Surrogate-model predictions

Within ML-predicted HSE, the Be_{C}–Sb_{C} complex in cubic diamond (C) is found to have a pairing energy for Be_{C}′ + Sb_{C}• ⇌ (Be_{C}–Sb_{C})× (energy cost of separating the pair) of 2.85 eV. Within ML-HSE, the Hf_{Be}–Liᵢ complex in wurtzite BeO is found to have a pairing energy for Hf_{Be}× + Liᵢ′ ⇌ (Hf_{Be}–Liᵢ)′ (energy cost of separating the pair) of 2.61 eV. Within ML-HSE, the Be_{Hf}–Y_{Hf} complex in polar orthorhombic HfO₂ (space group Pca2₁) (remark: shallow levels aren't counted) is found to have a (+/0) charge transition level above the VBM of 0.77 eV. N on S's site next to Sn on Mo's site in 2H-MoS2 (space group P63/mmc) was studied in surrogate HSE, where its pairing energy for N_{S}′ + Sn_{Mo}′ ⇌ (N_{S}–Sn_{Mo})′′ (energy cost of separating the pair) equals -0.19 eV. The K_{Mg}–N_{O} complex in MgO was studied in ML-predicted HSE, where its pairing energy for K_{Mg}• + N_{O}• ⇌ (K_{Mg}–N_{O})•• (energy cost of separating the pair) equals 2.34 eV. Within surrogate HSE, the Bi_{Si}–Cuᵢ complex in Si (remark: shallow levels aren't counted) is found to have a (2+/+) charge transition level above the VBM of 0.62 eV. The Li_{Sc}–Mo_{Sc} complex in cubic Sc₂O₃ was studied in ML-predicted HSE (remark: shallow levels aren't counted), where its acceptor ionization energy (0/-) equals 3.15 eV. Within estimated HSE, the As_{Hf}–P_{O} complex in HfZrO₄ (space group Pc) (atomically ordered alloy) is found to have a pairing energy for As_{Hf}• + P_{O}••••• ⇌ (As_{Hf}–P_{O})•••••• (energy cost of separating the pair) of 1.06 eV. Within estimated HSE, the Ge_{Al}–I_{N} complex in AlN is found to have a pairing energy for Ge_{Al}• + I_{N}•• ⇌ (Ge_{Al}–I_{N})••• (energy cost of separating the pair) of -1.26 eV. Within ML-HSE, W on Al's site next to Zn on Al's site in alpha-Al2O3 (space group R-3c) is found to have a pairing energy for Fermi energy at the conduction band edge (energy cost of separating the pair) of -0.82 eV. Within surrogate HSE, the Sn_{Si}–Nᵢ complex in 4H-SiC (space group P6₃mc) is found to have a pairing energy for Sn_{Si}× + Nᵢ•• ⇌ (Sn_{Si}–Nᵢ)•• (energy cost of separating the pair) of -0.07 eV. Within surrogate HSE, the Al_{Ga}–Y_{Ga} complex in GaN is found to have a pairing energy for Fermi energy at the conduction band edge (energy cost of separating the pair) of 0.03 eV. Mo on Sn's site next to Y on Sn's site in rutile SnO2 (space group P42/mnm) was studied in surrogate HSE, where its pairing energy for Fermi energy at the valence band edge (energy cost of separating the pair) equals 0.25 eV. The Be_{B}–Na_{B} complex in c-BN was studied in ML-HSE, where its pairing energy for Fermi energy at mid-gap (energy cost of separating the pair) equals -1.37 eV. Within ML-predicted HSE, interstitial F next to interstitial O in alpha-quartz SiO2 (space group P3221) (remark: shallow levels aren't counted) is found to have an acceptor ionization energy (0/-) of 3.04 eV. Within ML-estimated HSE, C on Zn's site next to Cu on Zn's site in wurtzite ZnO (space group P63mc) is found to have a pairing energy for neutral defects (energy cost of separating the pair) of 0.8 eV. Within ML-predicted HSE, the Ta_{Ga}–v_{O} complex in monoclinic Ga₂O₃ is found to have a pairing energy for Fermi level at the host's own trapped hole's level (energy cost of separating the pair) of -1.37 eV. Within estimated HSE, the Mnᵢ–Oᵢ complex in beta-Si₃N₄ (remark: shallow levels aren't counted) is found to have a (2+/+) charge transition level above the VBM of 0.8 eV. The Al_{In}–Coᵢ complex in bixbyite In₂O₃ was studied in ML-estimated HSE, where its pairing energy for Fermi energy at mid-gap (energy cost of separating the pair) equals 0.42 eV. Within surrogate HSE, the Be_{Sr}–C_{Sr} complex in tetragonal SrTiO₃ (space group I4/mcm) (remark: shallow levels aren't counted) is found to have a (4+/3+) charge transition level above the VBM of 0.32 eV. Al on Ce's site next to Re on Ce's site in ceria (CeO2) (space group Fm-3m) was studied in ML-estimated HSE (remark: shallow levels aren't counted), where its acceptor ionization energy (0/-) equals 3.17 eV. As on Ca's site next to Mg on Ca's site in CaF2 (space group Fm-3m) was studied in ML-predicted HSE, where its pairing energy for As_{Ca}•• + Mg_{Ca}× ⇌ (As_{Ca}–Mg_{Ca})•• (energy cost of separating the pair) equals 0.37 eV. The Sc_{In}–v_{In} complex in InP was studied in surrogate HSE, where its pairing energy for neutral defects (energy cost of separating the pair) equals 0.09 eV.